Surrogate-model predictions

Crystal & Space group & System & Functional & Result \\
\hline
4H-carborundum & P63mc & Ge_Si-W_Si associate & ML-hybrid DFT (HSE06) & pair binding energy for Fermi level in the middle of the gap (positive means attraction) -0.01 eV \\
polar orthorhombic hafnium dioxide & - & diffusion of interstitial N, q = +1 & surrogate DFT (r2SCAN) & migration barrier 1.25 eV \\